Values estimated by a neural network for real and hypothetical materials (not calculations).

BiS2 (C2/m, No. 12), fluorine incorporated on the sulfur sublattice / an ML model of the study of a defect (r²SCAN+rVV10, against HSE06's band edges) (remark: further charges may be stable) / ΔE_f of the defect at midgap under optimal growth conditions for its formation: 0.70 eV
V (110)/fluorite-type ThO2 (111) / ML-r²SCAN+rVV10 with HSE06 band edges / n-type SBH: 1.57 eV
Tl2Pd3Se4 (Fmmm, No. 69), 300 K / ML-r²SCAN+rVV10 / isotopically pure lattice thermal conductivity: 0.68 W/(m K)
K2GeCl4(111) (P4/mmm, No. 123), from the bulk band edges / ML-DFT-HSE06 / IP: 5.76 eV